orthorhombic La12Al3GaSe24 in Cmc21, no. 36 / ML-r²SCAN+rVV10 and r²SCAN / electron Fröhlich parameter α_e: 2.02
PtSi3As2 in P1 / ML-DFT-r2SCAN / electron Fröhlich parameter α_e: 0.052
hexagonal Ba4Nb2O9 in P63/m, no. 176 / ML-DFT-r2SCAN / electron Fröhlich parameter α_e: 4.4
CsSCN in Pnma / ML-r²SCAN+rVV10 and r²SCAN / electron Fröhlich parameter α_e: 5.4
tetragonal PbAg2O4 in I41/a, no. 88 / ML-DFT-r2SCAN / electron Fröhlich parameter α_e: 0.91
rhombohedral Ba2Hf7Se16 in R-3, no. 148 / ML-DFT-r2SCAN / electron Fröhlich parameter α_e: 2.16
orthorhombic Sn3MoSe2S6 in Pmc21, no. 26 / ML-r²SCAN+rVV10 and r²SCAN / electron Fröhlich parameter α_e: 0.69
triclinic CdC2O2Ta2H6Ir2 in P-1, no. 2 / ML-r²SCAN+rVV10 and r²SCAN / electron Fröhlich parameter α_e: 1.46
Ba3In2P4 in Pnnm / ML-r²SCAN+rVV10 and r²SCAN / electron Fröhlich parameter α_e: 0.61
Ag3ScAs2 in P-3m1 / ML-DFT-r2SCAN / electron Fröhlich parameter α_e: 0.352
BaCeSb2 in P63/mmc / ML-DFT-r2SCAN / electron Fröhlich parameter α_e: 2.27
RhAsSe in P213 / ML-DFT-r2SCAN / electron Fröhlich parameter α_e: 0.203
monoclinic KBPO4F in Cc, no. 9 / ML-DFT-r2SCAN / electron Fröhlich parameter α_e: 3.18
monoclinic Mg2Sn5N8 in Cc, no. 9 / ML-DFT-r2SCAN / electron Fröhlich parameter α_e: 0.40
Hf2O(PO4)2 in C2/m / ML-DFT-r2SCAN / electron Fröhlich parameter α_e: 4.5
trigonal LaAlTeO6 in P-31c, no. 163 / ML-DFT-r2SCAN / electron Fröhlich parameter α_e: 2.92
SrIn2GeN4 in I-42m / ML-DFT-r2SCAN / electron Fröhlich parameter α_e: 0.56
trigonal Ca3Sc2WO9 in P-3m1, no. 164 / ML-DFT-r2SCAN / electron Fröhlich parameter α_e: 3.51
triclinic ZnMg3NH4Br in P-1, no. 2 / ML-r²SCAN+rVV10 and r²SCAN / electron Fröhlich parameter α_e: 1.78
monoclinic Ca2NbO(PO4)2F in P21, no. 4 / ML-DFT-r2SCAN / electron Fröhlich parameter α_e: 7.9
monoclinic K4MnAs2S8 in P2/c, no. 13 / ML-r²SCAN+rVV10 and r²SCAN / electron Fröhlich parameter α_e: 4.5
monoclinic Sr2Ir(OH)8 in P21/c, no. 14 / ML-DFT-r2SCAN / electron Fröhlich parameter α_e: 9.3
orthorhombic NiSi2B2O8 in Pnma, no. 62 / ML-DFT-r2SCAN / electron Fröhlich parameter α_e: 7.7
monoclinic Rb2CO3 in P21/c, no. 14 / ML-DFT-r2SCAN / electron Fröhlich parameter α_e: 4.6
tetragonal RbBa4P3O in I4/mcm, no. 140 / ML-DFT-r2SCAN / electron Fröhlich parameter α_e: 2.80
monoclinic Mg2TiAl2GeN6 in P21/c, no. 14 / ML-DFT-r2SCAN / electron Fröhlich parameter α_e: 1.76
monoclinic BiPO4 in P21/c, no. 14 / ML-DFT-r2SCAN / electron Fröhlich parameter α_e: 3.8
Sr2ScAlS5 in Cmc21 / ML-r²SCAN+rVV10 and r²SCAN / electron Fröhlich parameter α_e: 1.96
monoclinic Rb2C2O4 in P21/c, no. 14 / ML-DFT-r2SCAN / electron Fröhlich parameter α_e: 11.5
cubic Rb2S in Fm-3m, no. 225 / ML-r²SCAN+rVV10 and r²SCAN / electron Fröhlich parameter α_e: 2.19
CsNa7Mg4F16 in P-62m / ML-DFT-r2SCAN / electron Fröhlich parameter α_e: 4.9
Ca4Te3Se in P-4m2 / ML-r²SCAN+rVV10 and r²SCAN / electron Fröhlich parameter α_e: 1.55